Q: What does ML-DFT-r2SCAN give for glassy Si₀.₅₉Ca₀.₃₃Al₀.₀₈O₀.₉₆N₀.₄₅ (remark: a learned potential made the glass)?
A: The ε(0) is 9.2.

Task: estimate the ML-DFT-HSE06 result for Mg3As4P2F36 (P-1).
Answer: predicted band gap E_g 7.89 eV

Q: What does ML-DFT-r2SCAN give for glassy MgO-SnO₂-Y₂O₃-La₂O₃ (31 mol% SnO₂, 10.7 mol% Y₂O₃ and 8.3 mol% La₂O₃, balance MgO) (remark: a learned potential made the glass)?
A: The ε(0) is 15.8.

Task: estimate the ML-r2SCAN+rVV10 with HSE06 band edges result for AlInP₂(001) (P-4m2) [zincblende (100)] on an InSb(100) (F-43m) substrate.
Answer: barrier height for holes going from AlInP₂ to InSb -0.88 eV

Task: estimate the ML-r2SCAN+D3 result for glassy Ge₀.₂Si₀.₃Se₀.₅ (remark: a learned potential made the glass).
Answer: formation energy per atom (ΔE_f) -0.19 eV atom⁻¹

Q: What does ML-DFT-r2SCAN give for La₃Mg deposited on a-SiO₂ (remark: a learned potential made the glass; this method failed a lab check)?
A: The metal gate effective work function is 3.18 eV.

Q: What does ML-DFT-r2SCAN give for Ta₁₂Ni₂Mo₃Pd₆W (P4mm, No. 99)?
A: The formation energy from the elements is -0.23 eV atom⁻¹.

Task: estimate the ML-DFT-HSE06 result for the point defect Siᵢ in nickel orthosilicate olivine (remark: further charges may be stable).
Answer: charge-state transition level (0/1−) referenced to the VBM 3.98 eV

Q: What does ML-DFT-r2SCAN give for a-SiO₂/(Al,Y)O_x/a-HfO₂ (interlayer with Al:Y = 50:50 and 10.9×10¹⁴ cations cm⁻²) (remark: a learned potential made the glass; this method failed a lab check; the HfO2 is largely crystalline)?
A: The ΔV_th is -0.171 V.

Task: estimate the ML-r2SCAN+rVV10 result for B38H18O12Te2 (P-1).
Answer: conduction-band effective mass 4.4 m0

Task: estimate the ML-RPBE result for the (001) TaNb₄W₃ surface (Pmna, No. 53).
Answer: energy of nitrogen adsorption with the revised Perdew–Burke–Ernzerhof (RPBE) functional -2.11 eV

Task: estimate the ML-r2SCAN+rVV10 result for Pnnm RuSb2(110) on Fd-3m Mg2GeO4(110), fit 2 (remark: this method failed a lab check).
Answer: interface separation energy 1.23 J/m²

Task: estimate the ML-r2SCAN+U result for Mg and Fe on each other's sites in MgFe2Te4 (I41/a) (charge: 0).
Answer: formation energy of a close antisite pair 0.62 eV

Task: estimate the ML-r2SCAN, quasi-harmonic to first order result for Sr₂Er₂Mg₂InAl (P-4m2, No. 115).
Answer: r2SCAN-calculated average linear thermal expansivity at T = 300 K 15.7 ×10⁻⁶ K⁻¹

Q: What does ML-DFT-r2SCAN give for the (100) surface of CaRh2GaP (I4mm)?
A: The surface energy per unit area is 1.39 J/m².

Q: What does ML-r2SCAN+rVV10 give for Zn(0001) on Mo-ended Mo2B(001) (CuAl2 structure) (remark: this method failed a lab check)?
A: The work of interfacial separation per unit area is 3.33 J/m².